Estimated by a model fitted to DFT

Calculations on a film of tetragonal titanium diantimonide (101) on cubic MgAg(110) with ML-r2SCAN+rVV10 yield a work of separation W_sep of 1.63 J m-2. Calculations on a film of hexagonal strontium(10-10) on hexagonal vanadium diboride (10-12) with ML-r2SCAN+rVV10 yield a work of separation W_sep of 2.35 J m-2.